Surrogate-model predictions

[ML-estimated r2SCAN+rVV10] CoSi₂(111) on a Mo(100) substrate: work of separation = 4.79 J/m²
[ML-estimated r2SCAN+rVV10] P63/mmc Sr(0001) on I4/mmm Sr4As2O(101) (remark: this method failed a lab check: work of separation): work of separation = 0.66 J/m²
[ML-estimated r2SCAN+rVV10] PdSb₂(111) on a TmTl(111) substrate: work of separation = 2.72 J/m²
[ML-estimated r2SCAN+rVV10] BiGaO₃(100) on a hexagonal GaN(101̄0) substrate: work of separation = 2.18 J/m²
[ML-estimated r2SCAN+rVV10] V₈N(110) on a RbLuS₂(101̄4) substrate (remark: this method failed a lab check: work of separation): work of separation = 1.31 J/m²
[ML-estimated r2SCAN+rVV10] Nb₆C₅(111̄) on a Hf₂Ge(211) substrate: work of separation = 3.76 J/m²
[ML-estimated r2SCAN+rVV10] Rh(001) on In2O3(11−20) (corundum structure) (remark: this method failed a lab check: a work of adhesion's change between two substrates): work of separation = 2 J/m²
[ML-estimated r2SCAN+rVV10] Im-3m W(100) on R-3m RbSmSe2(10-14) (remark: this method failed a lab check: work of separation): work of separation = 1.81 J/m²
[ML-estimated r2SCAN+rVV10] W₂C(101) on a ZrGe(001) substrate: work of separation = 3.83 J/m²
[ML-estimated r2SCAN+rVV10] Al(001) on a wurtzite-structured BeO(112̄0) substrate (remark: this method failed a lab check: a work of adhesion's change between two substrates): work of separation = 0.43 J/m²
[ML-estimated r2SCAN+rVV10] TiTe₂(0001) on a CuS(0001) substrate: work of separation = 0.99 J/m²
[ML-estimated r2SCAN+rVV10] MoSe₂(0001) on a Na₂S₅(110) substrate: work of separation = 0.2 J/m²
[ML-estimated r2SCAN+rVV10] NdZn(111) on a cubic HfO₂(110) substrate (remark: this method failed a lab check: work of separation): work of separation = 1.59 J/m²
[ML-estimated r2SCAN+rVV10] hexagonal GaN(0001)A on a tetragonal ZrO₂(101) substrate: work of separation = 1.83 J/m²
[ML-estimated r2SCAN+rVV10] Sc(0001) on a TiO₂(110) (rutile type) substrate (remark: this method failed a lab check: a work of adhesion's change between two substrates): work of separation = 3.57 J/m²
[ML-estimated r2SCAN+rVV10] TaNi₃(100) on a HfH₂(112) substrate: work of separation = 3.61 J/m²